Rough figures, taken from calculations and perturbed at random.

The minimum computed energy of the pair at 3.26 Å relative to the pair at its shortest separation (total charge -1) that approximate r2SCAN meta-GGA assigns to the magnesium-fluorine pair (Mg_Hf–F_O) in polar orthorhombic hafnium(IV) oxide (No. 29) is 0.72 eV.
Density functional theory with approximate HSE06 hybrid DFT puts the band line-up shift (Si0.75Ge0.25 minus Si) for Pb in place of Ge or Si at the interface of Si0.75Ge0.25 on Si(110) (1.19×10¹⁴ per cm²) (remark: the alloy is an ordered stand-in) at about 0.0 eV.
Estimated energy to transfer the dopant from the Al0.5Ga0.5As interior to the interface for Sn replacing Al or Ga at the interface of Al0.5Ga0.5As grown on GaAs(001) (1.56×10¹⁴ cm⁻²) (approximate HSE06 hybrid DFT): 0.08 eV.
For B on Ga's site next to interstitial N in wurtzite GaN (P63mc), approximate HSE06 hybrid DFT gives the (+1/0) donor level above the valence band as 1.41 eV.
System: the zirconium-tungsten pair (Zr_Hf–W_Hf) in baddeleyite-type hafnium(IV) oxide; functional: approximate HSE06 hybrid DFT; Eb (neutral pair from neutral constituents, energy released on pairing): 0.18 eV.
In this work, the Eb (neutral pair from neutral constituents, energy released on pairing) for the vacancy-fluorine pair (V_O–F_O) in sinoite (disilicon dinitride oxide) (remark: the host may rearrange around F_O(0)) at the approximate HSE06 hybrid DFT level is about -0.14 eV.
In approximate r2SCAN meta-GGA, the change in the band offsets of Al0.25Ga0.75As relative to GaAs associated with P in place of As at the interface of Al0.25Ga0.75As on GaAs(001) (1.56×10¹⁴ per cm²) is about 0.00 eV.
This section concerns Si in place of Al or In at the interface of In0.5Al0.5As on InP(001) (1.43×10¹⁴ per cm²), whose site energy for In-site substitution in the third atomic plane of InP (referenced to the main interfacial site) in approximate HSE06 hybrid DFT is about -0.02 eV.
As for sulfur interstitial migration in rhombohedral lithium metatantalate (doubly negative) (remark: In r2SCAN a form with the displaced host atom further from the guest, or the host further rearranged, lies up to 0.3 eV below the lowest compact form; The lowest form's or the saddle's largest moves, in the smaller cell and then in HSE06, add up to over 0.8 Å, so HSE06's value is less sure), the E_mig along [1 -1 -1] with approximate r2SCAN meta-GGA comes out at 1.3 eV.
The predicted energy to transfer the dopant from the Si0.5Ge0.5 interior to the interface for O_i at the Si0.5Ge0.5/Ge(001) heterointerface (1.55×10¹⁴ cm⁻²) (remark: the alloy is an ordered stand-in), using approximate r2SCAN meta-GGA, is about 0.05 eV.
At the approximate HSE06 + SOC level, the conduction band step from Al0.9375Ga0.0625Sb to InAs for the Al0.9375Ga0.0625Sb/InAs interface on a (001) GaSb substrate is about -1.42 eV.
[approximate r2SCAN meta-GGA] The site energy for As-site substitution in the third atomic plane of GaAs (referenced to the main interfacial site) for O substituting for As at the Al0.5Ga0.5As/GaAs(001) heterointerface (1.56×10¹⁴ cm⁻²) is about 1.09 eV.
The table lists the approximate r2SCAN+rVV10 with HSE06 band edges valence band step from AlGaAs2 to GeTe for Fm-3m GeTe (100) deposited on P-4m2 AlGaAs2 (100) [zincblende (110)] as about 0.54 eV.
The approximate dielectric-dependent hybrid + SOC number for the conduction band step from β-Ga2O3 to β-Al0.75Ga1.25O3 of the β-Ga2O3/β-Al0.75Ga1.25O3 interface on a (010) β-Al0.25Ga1.75O3 substrate is 0.93 eV.
Entry for C_Ge at the GaAs/Ge(001) heterointerface (1.55×10¹⁴ cm⁻²): approximate r2SCAN meta-GGA band line-up shift (GaAs minus Ge) = 0.08 eV.
